ML-r2SCAN predicts that amorphous SiO2/HfO2 with a mixed-oxide dipole layer (75% Bi, 25% Sr) (remark: a learned potential made the glass; this method failed a lab check; the HfO2 is largely crystalline) has a gate threshold voltage shift of -0.902 V.

ML-r2SCAN predicts that amorphous SiO2/HfO2 with a mixed-oxide dipole layer (75% La, 25% Li) (remark: a learned potential made the glass; this method failed a lab check; the HfO2 is largely crystalline) has a gate threshold voltage shift of -0.745 V.

ML-r2SCAN gives amorphous SiO2/HfO2 with a mixed-oxide dipole layer (50% Ga, 50% U) (remark: a learned potential made the glass; this method failed a lab check; the HfO2 is largely crystalline) a gate threshold voltage shift of -0.028 V.

ML-r2SCAN predicts that amorphous SiO2/HfO2 with a mixed-oxide dipole layer (75% Lu, 25% Sn) (remark: a learned potential made the glass; this method failed a lab check; the HfO2 is largely crystalline) has a gate threshold voltage shift of -0.201 V.

ML-r2SCAN gives amorphous SiO2/HfO2 with a mixed-oxide dipole layer (75% Be, 25% Pm) (remark: a learned potential made the glass; this method failed a lab check; the HfO2 is largely crystalline) a gate threshold voltage shift of -0.128 V.

ML-r2SCAN predicts that amorphous SiO2/HfO2 with a mixed-oxide dipole layer (75% Tm, 25% Pa) (remark: a learned potential made the glass; this method failed a lab check; the HfO2 is largely crystalline) has a gate threshold voltage shift of -0.142 V.

ML-r2SCAN gives amorphous SiO2/HfO2 with an oxide layer of 50% Lu and 50% Mg (remark: a learned potential made the glass; this method failed a lab check; the HfO2 is largely crystalline) a gate threshold voltage shift of -0.292 V.

ML-r2SCAN gives amorphous SiO2/HfO2 with a mixed-oxide dipole layer (50% Dy, 50% Zr) (remark: a learned potential made the glass; this method failed a lab check; the HfO2 is largely crystalline) a gate threshold voltage shift of -0.233 V.